ML-r2SCAN gives the (001) surface of Be4SiO3N2 (I-4m2) a VBM depth below vacuum of 5.54 eV. ML-PBEsol gives BaSm2Ga15Co4 (P3m1) a bulk modulus B of 93 GPa. ML-r²SCAN+rVV10 gives the (201) surface of Nb5Se8 (C2/m) a specific surface energy of 0.51 J/m². ML-r²SCAN+rVV10 gives the Sb(0001)–Ti-terminated CaTiO3(010) (orthorhombic perovskite type) interface (remark: this method failed a lab check) a work of interfacial separation per unit area of 0.41 J/m². ML-HSE06 + SOC predicts that an In0.1875Al0.8125As0.8125P0.1875/Ga0.25In0.75P heterostructure on GaAs(001) (remark: this method failed a lab check) has a valence band offset of In0.1875Al0.8125As0.8125P0.1875 with respect to In0.75Ga0.25P of -0.07 eV. ML-r²SCAN+rVV10 with HSE06 band edges predicts that the Co(0001)–Si3N4(10−10) (β-silicon nitride structure) interface has an electron injection barrier of 3.60 eV. ML-r²SCAN+rVV10 predicts that amorphous Hf64B36 oxynitride with 47% N (remark: a learned potential made the glass) has an elastic modulus of 141 GPa. ML-r²SCAN+rVV10 gives KSrVSe4 (P21/m) a hole effective mass mp* of 0.98 mₑ. ML-r2SCAN gives a neutral vacancy on the Ti sublattice in Ti8SiC3Se8 (P1) (under titanium-rich conditions) a formation enthalpy of 3.21 eV. ML-r²SCAN+rVV10 with HSE06 band edges gives Re(10-11) on top of Sc2O2S(0001) (remark: this method failed a lab check) an electron injection barrier of 1.02 eV. ML-r2SCAN gives CdCuHfO4 (C2/c) a bulk modulus B of 139 GPa. ML-r2SCAN gives Al2SiAgS3 (P-43m) a G of 20.3 GPa.